A fitted model's guesses for real and hypothetical materials.

We ran ML-r²SCAN+rVV10 on BaAu2SiSe4 [No. 23] (remark: without LO-TO splitting) and found that its maximum zone-center phonon frequency (no LO-TO splitting) is 401 cm-1. We ran ML-r²SCAN+U on RbFe(SO4)2 [No. 147] (remark: without LO-TO splitting) and found that its maximum zone-center phonon frequency (no LO-TO splitting) is 1262 cm-1. When CsP [No. 19] is calculated with ML-r2SCAN meta-GGA (remark: without LO-TO splitting), the maximum zone-center phonon frequency (no LO-TO splitting) is 384 cm-1. We ran ML-r²SCAN+U on FeAuO4 [No. 109] (remark: without LO-TO splitting) and found that its maximum zone-center phonon frequency (no LO-TO splitting) is 703 cm-1. We ran ML-r²SCAN+rVV10 on Ti4Mn6Sn15S30 [No. 38] (remark: without LO-TO splitting) and found that its maximum zone-center phonon frequency (no LO-TO splitting) is 362 cm-1. When ZnSO4·H2O [C2/c] is calculated with ML-r2SCAN meta-GGA (remark: without LO-TO splitting), the maximum zone-center phonon frequency (no LO-TO splitting) is 3291 cm-1. We ran ML-r2SCAN meta-GGA on CaY2HfO6 [R3] (remark: without LO-TO splitting) and found that its maximum zone-center phonon frequency (no LO-TO splitting) is 647 cm-1. When calcium titanate [No. 74] is calculated with ML-r2SCAN meta-GGA (remark: without LO-TO splitting), the maximum zone-center phonon frequency (no LO-TO splitting) is 822 cm-1.